Rough figures, taken from calculations and perturbed at random

Crystal & Symmetry & System & Method & Remark & Result \\
\hline
HfSiO4 & I41/amd & P on Si's site next to a vacancy of Hf & approximate HSE06 & P_Si–v_Hf(-5) may not be converged; P_Si–v_Hf can rearrange into a lower defect; some electrons of P_Si(-5) may be the host's own; P_Si(-5) may not be converged; v_Hf(-4) may not be converged & binding energy with the Fermi level at the conduction band's bottom -2.57 eV \\
wurtzite BeO & - & Li_Be-Li_Be pair & approximate HSE06 & - & binding energy of the -1 complex 0.16 eV \\
monoclinic ZrO2 & P21/c & vacancy of O next to a vacancy of Zr & approximate HSE06 & v_Zr can rearrange into a lower defect & binding energy of the pair in charge state -2 2.87 eV \\
m-HfO2 & - & Sc replacing a Hf atom beside Mg at a Hf site & approximate HSE06 & - & energy lowering upon pairing, Mg_Hf(-2) + Sc_Hf(-1) → Mg_Hf–Sc_Hf(-3) -0.39 eV \\
orthorhombic Si2N2O & - & Al_Si-V_N complex & approximate HSE06 & Al_Si–v_N(+2) can rearrange into a lower defect; Al_Si–v_N can rearrange into a lower defect; v_N(+3) can rearrange into a lower defect; v_N can rearrange into a lower defect & binding energy of the complex formed via Al_Si(-1) + v_N(+3) → Al_Si–v_N(+2) 2.68 eV \\
β-Si3N4 & - & C_N-Ge_Si complex & approximate HSE06 & some electrons of C_N–Ge_Si(-3) may be the host's own & binding energy associated with C_N(-1) + Ge_Si(-2) → C_N–Ge_Si(-3) -1.36 eV \\
beta-Ga2O3 & - & Li_Ga-Si_Ga complex & approximate HSE06 & - & binding energy (positive if they attract) (Li_Ga(0) + Si_Ga(+1) → Li_Ga–Si_Ga(+1)) 0.64 eV \\
wurtzite AlN & - & Si-on-Al substitution next to Ti on the Al sublattice & approximate HSE06 & - & charge-conserving binding energy for Si_Al(+1) + Ti_Al(+1) → Si_Al–Ti_Al(+2) -0.25 eV \\